Estimates, from a fitted model

In addition, the ML-estimated low-frequency dielectric constant of InSbO4 is 13.8.
pretty sure the ML-estimated static dielectric constant of CuNiS₂O₈ is 6.6
The tabulated ML-estimated static permittivity of CoCS₃ is 8.9.
The ML-estimated relative permittivity shown by PbSn₀.₁Ti₀.₉O₃ is 193.